Neural-network predictions for materials that may not exist (not calculations):

MgO/Mg0.0625Cd0.0625Zn0.875O on ZnO(0001) by ML-HSE06 with spin–orbit coupling (remark: this method failed a lab check) -> conduction band offset of Mg0.0625Cd0.0625Zn0.875O with respect to MgO -1.42 eV